Surrogate-model predictions

crystal, space group, system, functional, migration barrier [eV]
LaAlO3, R-3c, "Fe migration by the interstitial mechanism, rhombohedral, charge +2", surrogate r2SCAN, 2.16
ZrO2, P21/c, "Ru migration by the interstitial mechanism, monoclinic, charge +2", surrogate r2SCAN, 3.6
ZnTe, F-43m, "Sn migration by the interstitial mechanism, zinc-blende, charge +2", estimated r2SCAN, 1.03
diamond-cubic germanium, Fd-3m, "interstitial cobalt diffusion, charge state 0", ML-estimated r2SCAN, 0.15
zinc-blende ZnS, F-43m, "interstitial arsenic diffusion, charge state -1", ML-estimated HSE06, 0.82
3C-silicon carbide, F-43m, "interstitial ruthenium diffusion, charge state +3", ML-r2SCAN, 2.91